Machine-learning estimates, not calculations

Formula & Theory & Remark & Separation work [J m⁻²] \\
\hline
NbIr3(100) grown on Zr5Te4(110) & ML-r2SCAN+rVV10 & - & 2.8 \\
P-3m1 TiTe2(0001) on Fm-3m LiF(100) & ML-r2SCAN+rVV10 & this method failed a lab check: work of separation & 0.2 \\
TiAl(001) grown on Ca3WO6(001) & ML-r2SCAN+rVV10 & this method failed a lab check: work of separation & 2.7 \\
P6/mmm TiB2(0001) on P63/mmc WB2(0001) & ML-r2SCAN+rVV10 & - & 8.4 \\
I4/mmm In(001) on P4/mmm SrNb4O6(001) & ML-r2SCAN+rVV10 & - & 0.9 \\
Ti3SiC2(0001) grown on BaCO3(100) & ML-r2SCAN+rVV10 & this method failed a lab check: work of separation & 1.6 \\
P41212 SiO2(100) on P2/c MgWO4(010) & ML-r2SCAN+rVV10 & - & 1.8 \\
YSi(111) grown on Co2FeAl(110) & ML-r2SCAN+rVV10 & - & 2.8 \\